Surrogate-model predictions

zinc-blende GaP (F-43m), interstitial H atom as a nearest neighbour of K at an interstitial site by ML-estimated HSE06 => energy lowering upon pairing, H_i(-1) + K_i(+1) → H_i–K_i(0) 0.82 eV
tetragonal SnO, Si on the Sn site beside a Nb atom occupying a Sn site by ML-estimated HSE06 => pair binding energy (Nb_Sn(+1) + Si_Sn(0) → Nb_Sn–Si_Sn(+1)) 0.06 eV
wurtzite AlN (P63mc), Cl_N-V_Al pair by surrogate HSE06 => binding energy (positive if they attract) (between neutral defects) 9.5 eV
zinc-blende InP, Fe_In-Se_P pair by surrogate HSE06 => binding energy (Fermi level at the valence band's top) 0.11 eV
HfZrO4 (Pc), K at an interstitial site with In occupying one Zr site as its nearest neighbour, an ordered alloy by ML-estimated HSE06 => charge-conserving binding energy for In_Zr(0) + K_i(+1) → In_Zr–K_i(+1) 0.23 eV
4H-SiC (P63mc), Cl on C's site next to S on C's site by ML-HSE06 => binding energy (positive if they attract) (between neutral defects) 0.72 eV
bixbyite In2O3, Nb on the In sublattice and the Cl_i defect on neighbouring sites by surrogate HSE06 => neutral binding energy -0.35 eV
monoclinic HfO2, single C atom replacing Hf in the first coordination shell of interstitial Li by ML-estimated HSE06 => binding energy for C_Hf(+3) + Li_i(+1) → C_Hf–Li_i(+4) 0.55 eV
α-Al2O3, bromine in place of one oxygen atom next to fluorine substituting for oxygen by ML-estimated HSE06 => pair binding energy at total charge +2 -0.17 eV
zinc-blende GaAs, K substituting for Ga paired with interstitial K by ML-HSE06 => pair binding energy at total charge -1 0.82 eV
2H-tungsten disulfide, complex of a selenium-for-sulfur substitution and a vanadium interstitial by ML-hybrid DFT (HSE06) => binding energy Eb (EF = Ev + Eg/2, positive if bound) 0.03 eV
alpha-quartz SiO2 (P3221), nearest-neighbor pair of a Sc_Si substitution and a N_O substitution by ML-estimated HSE06 => complex binding energy, N_O(+1) + Sc_Si(+1) + h⁺ → N_O–Sc_Si(+3) 3.75 eV
beta-Ga2O3 (C2/m), Co at an interstitial site with substitutional Mg on the Ga site as its nearest neighbour by estimated HSE06 => neutral binding energy 4.01 eV
alpha-Ge, Al atom occupying a Ge site next to Pt on the Ge site by estimated HSE06 => binding energy (positive if they attract) (Al_Ge(-1) + Pt_Ge(+1) → Al_Ge–Pt_Ge(0)) 0.6 eV
α-GaN, complex of Ge on the Ga sublattice and Zr substituting for Ga at nearest-neighbour separation by surrogate HSE06 => energy gain upon Ge_Ga(+1) + Zr_Ga(+1) + e⁻ → Ge_Ga–Zr_Ga(+1) -0.38 eV
rhombohedral LaAlO3 (R-3c), Ge atom occupying an Al site next to O replacing an Al atom by ML-estimated HSE06 => complex binding energy for total charge 0 0.26 eV